Machine-learning estimates, not calculations

a cubic V(111)/rhombohedral TeO3(01-12) stack was studied in ML-estimated r2SCAN+rVV10 (remark: this method failed a lab check: work of separation), where its work of separation W_sep equals 8.37 J/m^2.

Within ML-estimated r2SCAN+rVV10, a tetragonal V5Si3(100)/tetragonal AuBr(001) stack (remark: this method failed a lab check: work of separation) is found to have a work of separation W_sep of 1.99 J/m^2.

P63/m Nb3S4(10-10) on P4/mbm V3B2(110) was studied in ML-estimated r2SCAN+rVV10, where its work of separation W_sep equals 3.15 J/m^2.

Within ML-estimated r2SCAN+rVV10, a cubic Ir(110)/orthorhombic SiS2(100) stack (remark: this method failed a lab check: work of separation) is found to have a work of separation W_sep of 1.09 J/m^2.

a monoclinic Hf2Te(001)/trigonal HfSe2(0001) stack was studied in ML-estimated r2SCAN+rVV10 (remark: this method failed a lab check: work of separation), where its work of separation W_sep equals 0.63 J/m^2.

a hexagonal NiAs(10-10)/tetragonal TaMoN(001) stack was studied in ML-estimated r2SCAN+rVV10, where its work of separation W_sep equals 1.3 J/m^2.

Within ML-estimated r2SCAN+rVV10, the Ag(111)–orthorhombic perovskite-type SrSnO3(001) interface (remark: this method failed a lab check: a work of adhesion's change between two substrates) is found to have a work of separation W_sep of 1.05 J/m^2.

Within ML-estimated r2SCAN+rVV10, a cubic Li(110)/rhombohedral BaSiF6(11-20) stack (remark: this method failed a lab check: work of separation) is found to have a work of separation W_sep of 0.76 J/m^2.

a cubic Pt(100)/rhombohedral Ni3Se2(10-11) stack was studied in ML-estimated r2SCAN+rVV10, where its work of separation W_sep equals 2.51 J/m^2.

Within ML-estimated r2SCAN+rVV10, P63/mmc C(0001) on P-6m2 WC(11-20) is found to have a work of separation W_sep of 0.86 J/m^2.

a cubic ThN(100)/orthorhombic HfGe2(021) stack was studied in ML-estimated r2SCAN+rVV10, where its work of separation W_sep equals 1.94 J/m^2.

a cubic NbRh3(100)/cubic Rb2Se(110) stack was studied in ML-estimated r2SCAN+rVV10 (remark: this method failed a lab check: work of separation), where its work of separation W_sep equals 1.21 J/m^2.

P63/mmc Cd(0001) on R-3 SbI3(0001) was studied in ML-estimated r2SCAN+rVV10 (remark: this method failed a lab check: work of separation), where its work of separation W_sep equals 0.35 J/m^2.

Within ML-estimated r2SCAN+rVV10, a cubic ErMg(111)/tetragonal MoSi2(001) stack is found to have a work of separation W_sep of 3.33 J/m^2.

Within ML-estimated r2SCAN+rVV10, a cubic ThP(100)/tetragonal Ta4N5(100) stack is found to have a work of separation W_sep of 1.95 J/m^2.

a cubic Al(111)/cubic BAs(100) stack was studied in ML-estimated r2SCAN+rVV10 (remark: this method failed a lab check: work of separation), where its work of separation W_sep equals 1.71 J/m^2.